Formula  Space group  Case  Method  Remark  Result
Cs₃CuCl₅  Ibam  -  ML-HSE06  -  estimated E_gap 2.29 eV
Ia-3 Dy2O3(110) on I-42d CuInS2(103)  -  -  ML-r2SCAN+rVV10  this method failed a lab check  work per unit area to separate the interface into two free surfaces 1.28 J/m2
Ca₂LuS₃(101̄0)  P3̄m1  -  ML-r2SCAN  -  E_vac − EF 3.12 eV
Cu(111) on Mo-ended SrMoO3(001) (cubic perovskite structure)  -  -  ML-r2SCAN+rVV10  this method failed a lab check  reversible work per unit area to separate the interface into two free surfaces 1.69 J/m2
Gd₁₂Ta₃AsO₂₈  C2/m  -  ML-r2SCAN  -  valence-band hole effective mass 6.3 m_e
PtSn contact on GaN(0001)  -  -  ML-r2SCAN with HSE06 band edges  this method failed a lab check  n-type barrier height 1.12 eV
W₆Zn₇(1 1 2)  Pmmm  -  ML-r2SCAN  -  surface energy per unit area 2.25 J/m2
Ca₆Ge₂Ag  Immm  silver–germanium anti-site defect pair, charge: 0  ML-r2SCAN  -  energy required to interchange two atoms on nearby lattice sites 0.43 eV